Values estimated by a neural network for materials that may not exist:

formula  symmetry  theory  remark  result
Sr₃MgTa₂O₉(0001) surface  P-3m1, No. 164  an ML model of the study of adsorption in HSE06 (starting from r2SCAN's structures)  -  adsorption energy of H by HSE06 0.87 eV
amorphous Y36Si35Sr29 oxynitride with 34% N  -  ML-HSE  a learned potential made the glass  estimated gap with tail states 3.63 eV
Co₀.₆₅Ta₀.₁₄B₀.₂₁ amorphous alloy  -  ML-r²SCAN  a learned potential made the glass  formation energy -0.04 eV/atom
Bi₆Zr₂O₆S₇  P2₁/m, No. 11  ML-r²SCAN  -  electron effective mass 0.49 m_e